{"compound": "Sc6ZrN7", "space_group": "C2/m, monoclinic", "method": "ML-r2SCAN", "daylight through a 10 nm film [%]": 83.6}
{"compound": "SrInZn17", "space_group": "R3m, rhombohedral", "method": "ML-r2SCAN", "daylight through a 10 nm film [%]": 10.9}
{"compound": "V2Zn4FeRh", "space_group": "P1, triclinic", "method": "ML-r2SCAN", "daylight through a 10 nm film [%]": 17.5}
{"compound": "Sc3Pd2Al", "space_group": "P4/mmm, tetragonal", "method": "ML-r2SCAN", "daylight through a 10 nm film [%]": 36.8}
{"compound": "Hf2Co2Ga", "space_group": "P21/c, monoclinic", "method": "ML-r2SCAN", "daylight through a 10 nm film [%]": 20.7}
{"compound": "YSc2Ag", "space_group": "P4mm", "method": "ML-r2SCAN", "daylight through a 10 nm film [%]": 31.2}
{"compound": "Ti2PdPtAu2Zn2", "space_group": "P-4m2, tetragonal", "method": "ML-r2SCAN", "daylight through a 10 nm film [%]": 32.7}
{"compound": "Mg5Sc2GaSiIr3", "space_group": "P31m, trigonal", "method": "ML-r2SCAN", "daylight through a 10 nm film [%]": 27.1}
{"compound": "Sr2Pd4Al3", "space_group": "I-4m2, tetragonal", "method": "ML-r2SCAN", "daylight through a 10 nm film [%]": 40.6}
{"compound": "Sb3CS2", "space_group": "C2/c, monoclinic", "method": "ML-r2SCAN", "daylight through a 10 nm film [%]": 25.0}
{"compound": "Y4In3Cu7NiPt5", "space_group": "P4mm", "method": "ML-r2SCAN", "daylight through a 10 nm film [%]": 32.0}
{"compound": "SrBi2Ir3Pt7Se18", "space_group": "P4/mmm, tetragonal", "method": "ML-r²SCAN+rVV10", "daylight through a 10 nm film [%]": 26.5}